Within ML-r²SCAN, SrLi2HfF8 (P-1) is found to have a c-axis electron effective mass of 6 m_e.